ML estimates for real and hypothetical materials:

ML-r2SCAN+rVV10 with HSE06 band edges predicts that the iridium(111)–monolayer MoSSe (S side down) interface (remark: this method failed a lab check) has an electron barrier of 0.71 eV.